# Properties predicted by machine learning

Ti6CB [P-31c], (11-21)-oriented surface
functional: ML-DFT (PBEsol)
surface formation energy: 2.29 J/m2

Cs2PbSb2S6 [P-3]
functional: ML-r2SCAN+rVV10
me*: 0.53 m₀

MgPd2Al2 [P4/mbm]
functional: ML-r2SCAN meta-GGA
estimated band gap: 0.00 eV

Cr4NbCo5 [R-3m]
functional: ML-r2SCAN, quasi-harmonic to first order
mean linear thermal expansion coefficient at 300 K from r2SCAN: 9.8 ×10⁻⁶ K⁻¹

ErBi on Si(001), with segregated Be
functional: ML-r2SCAN with HSE06 band edges
remark: this method failed a lab check; 4f levels left out
Schottky barrier to the conduction band: 0.33 eV

Sr5Sb2O10 [R-3c]
functional: ML-HSE06 hybrid DFT
ion-clamped dielectric constant: 3.33

molybdenum sulfoselenide [P6_3mc], point defect Re_{Mo}, growth conditions giving the lowest defect formation energy
functional: ML-r2SCAN+rVV10 with HSE06 band edges
remark: further charges may be stable
defect formation energy with EF halfway between the VBM and CBM: 0.69 eV

Ba2AlTl2Sb16P3 [C2/c], (111)-oriented surface
functional: ML-r2SCAN meta-GGA
valence band maximum below the vacuum level: 4.29 eV

LaMn3Fe4O12 [Im-3]
functional: ML-r2SCAN+U
estimated band gap: 1.92 eV

amorphous SiO2/HfO2 with an oxide layer of 50% Be and 50% U
functional: ML-r2SCAN meta-GGA
remark: a learned potential made the glass; this method failed a lab check; the HfO2 is largely crystalline
shift in threshold voltage: -0.057 V

La2Mn2Cu16Ag [P4/mbm], (100)-oriented surface
functional: ML-r2SCAN meta-GGA
E_vac − EF: 3.76 eV

CsK2IrH6 [Fm-3m], (331)-oriented surface, from the bulk band edges
functional: ML-r2SCAN meta-GGA
valence band maximum below the vacuum level: 3.87 eV

BiV3O6 [Pna21]
functional: ML-r2SCAN meta-GGA
me*: 8.7 m₀

monolayer SnO on CoSi2(111)
functional: ML-r2SCAN+rVV10 with HSE06 band edges
remark: this method failed a lab check
Schottky barrier to the conduction band: 1.58 eV

Al3AgS4 [Pm], (10-2) surface
functional: ML-r2SCAN+rVV10
surface formation energy: 0.59 J/m2

Y2O3 [P21/m], (30-1) surface
functional: ML-r2SCAN meta-GGA
valence band maximum below the vacuum level: 6.12 eV

K2PbW2Au2O12 [Cccm]
functional: ML-r2SCAN meta-GGA
estimated band gap: 1.82 eV

C16H21NSnTi [P-1]
functional: ML-r2SCAN+rVV10
estimated band gap: 2.40 eV

rhodium (111)/nickel germanide (111)
functional: ML-r2SCAN+rVV10
remark: this method failed a lab check
work of separation (WoS): 3.67 J/m2

Ca3NpHg6F22 [R3]
functional: ML-r2SCAN and HSE06
ion-clamped dielectric constant: 2.70

junction between strontium zirconate and KTa0.75Sb0.25O3, (001) orientation, at the in-plane lattice constant of SrTiO3
functional: an ML model of a dielectric-dependent hybrid + spin-orbit coupling
remark: this method failed a lab check
valence band offset (SrZrO3 relative to KTa0.75Sb0.25O3): 0.13 eV

4H-SiC (0001) covered by erbium monosulfide
functional: ML-r2SCAN with HSE06 band edges
remark: this method failed a lab check; 4f levels left out
Schottky barrier to the conduction band: 1.43 eV

fcc indium metal, dilute Rh impurity
functional: ML-r2SCAN meta-GGA
E_sol relative to the pure solute element: -0.26 eV

junction between In0.25Al0.5625Ga0.1875As and GaAs0.75Sb0.25, (001) orientation, at the in-plane lattice constant of GaAs
functional: ML-HSE06 + spin-orbit coupling
remark: this method failed a lab check
valence band offset (In0.25Al0.5625Ga0.1875As relative to GaAs0.75Sb0.25): -0.62 eV